Estimates from a network trained on simulations for materials that may not exist (not simulated directly)

an ML model of a dielectric-dependent hybrid+SOC predicts that NaSbO3/PbHfO3 on SrZr0.5Sn0.5O3(001) (remark: this method failed a lab check) has a conduction band offset E<sub>c</sub>(PbHfO<sub>3</sub>) − E<sub>c</sub>(NaSbO<sub>3</sub>) of 2.09 eV.
ML-r2SCAN meta-GGA predicts that a neutral Ba-site vacancy in Ba<sub>2</sub>CuO<sub>3</sub> (Immm) (Ba-rich growth conditions) has an E<sub>form</sub> of 6.67 eV.
ML-r2SCAN+rVV10 gives amorphous (HfO<sub>2</sub>)<sub>0.561</sub>(MgO)<sub>0.381</sub>(Al<sub>2</sub>O<sub>3</sub>)<sub>0.058</sub> (remark: a learned potential made the glass) a modulus of elasticity of 144 GPa.
ML-r2SCAN+rVV10 gives AsSe<sub>2</sub> (C2/m) (remark: without LO-TO splitting) an ω<sub>max</sub>(Γ) of 292 cm-1.